* La24Fe8PdPt6O6 (space group P-62m, no. 189): ML-r²SCAN shear modulus μ 23 GPa